Estimates, from a fitted model

# ML-estimated volume per atom [Å³]; ML-estimated Debye temperature Θ_D [K]; ML-estimated thermal conductivity κ [W/(cm K)]; ML-estimated bulk modulus K [GPa]
H3NO3PTl: 12.5 226 0.011 21.9
Co2GeB2O8: 9.3 652 0.059 161
AlH2O2Cl: 12.0 456 0.031 31.9
DyIn3Cl12: 28 161 0.0080 16.0
K6Br4O: 33 185 0.010 17.0
Pr2Te7Cl2O17 (P2/c, monoclinic): 16.9 248 0.010 43.1
PtRh3: 14.1 419 1.2 271
Na2MgGe: 25 313 0.021 30.0
CsLuZnS3 (Cmcm, orthorhombic): 26 213 0.013 32.0
SbBr3Cl8: 31 126 0.010 8.3
VBiS4: 22 213 0.012 37.7
DyMoO4Br: 17.5 273 0.027 64
Li2Cd3P2F4O7: 11.9 367 0.019 76
Pt2Pb3O5: 15.9 209 0.034 81
CsAgBr3: 33 128 0.031 21.2
SrV2FeO7 (P21/c, monoclinic): 13.7 398 0.024 69
K2NaWF6 (Fm-3m, cubic): 15.4 300 0.016 45.9
Cs2MnBr2Cl6: 31 127 0.0050 10.6
Rb2Ba2CoSe2O2: 27 176 0.010 36.0
KB2S3: 21 274 0.037 20.5
Ba3CoS: 38 126 0.0073 21.0
FeC5H5O4Cl3: 13.7 257 0.019 14.7
Ti2Al3: 16.2 580 0.30 109
MgAs2F12: 13.5 251 0.020 16.0